- Ba₂O₆PdW (I4/mmm, no. 139): ML-r2SCAN elastic constant (C12) 90 GPa